{"formula": "rhombohedral samarium aluminate", "xc": "ML-HSE", "electronic permittivity": 3.99}
{"formula": "TaN(101̄0) (P6̄m2)/cubic ZrO₂(110), fit 2", "xc": "ML-r²SCAN+rVV10", "remark": "this method failed a lab check", "work of separation [J/m²]": 1.42}